HfO2 [P21/c, no. 14], tantalum replacing hafnium by an ML model of the study of a defect (r2SCAN, against HSE06's band edges) (remark: further charges may be stable) => defect's formation energy in mid-gap, under the growth that favours it -0.65 eV
Ca2GeO4 [I4/mmm], interstitial Si by an ML model of the study of a defect (r2SCAN, against HSE06's band edges) (remark: further charges may be stable) => defect's formation energy in mid-gap, under the growth that favours it 5.22 eV
Li2YBiS4 [P2/m, no. 10], manganese replacing bismuth, optimal growth conditions for forming the defect by ML-r2SCAN+rVV10 with HSE06 band edges (remark: further charges may be stable) => formation energy with Fermi level in mid gap -0.14 eV
SrY2Si3O10 [P-1], Ag on Sr's site, in the growth that favours it most by ML-r2SCAN with HSE06 band edges (remark: further charges may be stable) => formation energy with Fermi level in mid gap 0.37 eV
Sn2P2Se6 [P21/c, no. 14], interstitial hydrogen atom, optimal growth conditions for forming the defect by ML-r2SCAN+rVV10 with HSE06 band edges (remark: further charges may be stable) => formation energy with Fermi level in mid gap 1.32 eV
Zn2SnSiAs4 [I-4, no. 82], interstitial gold atom by an ML model of the study of a defect (r2SCAN+rVV10, against HSE06's band edges) (remark: further charges may be stable) => defect's formation energy in mid-gap, under the growth that favours it 1.84 eV
In3Ga5Te6Se4 [I4/m], N on Te's site by an ML model of the study of a defect (r2SCAN+rVV10, against HSE06's band edges) (remark: further charges may be stable) => defect's formation energy in mid-gap, under the growth that favours it 2.22 eV
Hg2CdTe3 [Cc, no. 9], interstitial copper atom by an ML model of the study of a defect (r2SCAN+rVV10, against HSE06's band edges) (remark: further charges may be stable) => defect's formation energy in mid-gap, under the growth that favours it 0.50 eV
CdMgSe2 [Pmc21], interstitial Cd, in the growth that favours it most by ML-r2SCAN with HSE06 band edges (remark: further charges may be stable) => formation energy with Fermi level in mid gap 1.04 eV
Sr3Ti2O7 [Fmm2, no. 42], chlorine replacing oxygen, optimal growth conditions for forming the defect by ML-r2SCAN with HSE06 band edges (remark: further charges may be stable) => formation energy with Fermi level in mid gap -0.54 eV
ZnV2O6 [C2/m], Ho on Zn's site, in the growth that favours it most by ML-r2SCAN with HSE06 band edges (remark: further charges may be stable) => formation energy with Fermi level in mid gap 0.23 eV
NbS3 [P21/c, no. 14], selenium replacing sulfur, optimal growth conditions for forming the defect by ML-r2SCAN+rVV10 with HSE06 band edges (remark: further charges may be stable) => formation energy with Fermi level in mid gap 0.18 eV